Calculated results with some random noise added

Crystal	Symmetry	System	Method	Remark	Result
zinc-blende CdTe	F-43m	As on Te's site next to a vacancy of Cd	approximate HSE06	As_Te–v_Cd(+3) can rearrange into a lower defect; As_Te–v_Cd can rearrange into a lower defect; the host may rearrange around As_Te(+1)	association energy (EF at the VBM, positive = bound) 2.38 eV
HfO2	Pca21	La on Hf's site	approximate HSE06	-	acceptor level (0/-) below Ec 6.08 eV
θ-Al2O3	C2/m	diffusion of interstitial Be, doubly positive	approximate HSE06	-	migration energy barrier along the [0 1 0] direction 0.38 eV
anatase TiO2	I41/amd	diffusion of interstitial H, singly positive	approximate HSE06	-	migration energy in the (0 0 1) plane 0.62 eV
In2O3	Ia-3	Hf migration by the interstitial mechanism, bixbyite, charge +4	approximate HSE06	In r2SCAN a form with the displaced host atom further from the guest, or the host further rearranged, lies up to 0.9 eV below the lowest compact form	Em (3D) 1.67 eV
monoclinic ZrO2	-	N on the O site paired with C on the O site (N_O–C_O)	approximate HSE06	C_O(+6) may not be converged; a level of C_O–N_O may be missing	association energy ((C_O–N_O)^5+ formed from C_O^6+ + N_O^-, positive = bound) 3.3 eV
wurtzite BeO	P63mc	diffusion of interstitial Co, singly positive, unpaired electrons: 2	approximate r2SCAN	-	migration energy in the (0 0 1) plane 1.29 eV
diamond-cubic Ge	Fd-3m	single vacancy paired with a substitutional N atom (v_Ge–N_Ge)	approximate HSE06	-	association energy (EF at the CBM, positive = bound) 1.12 eV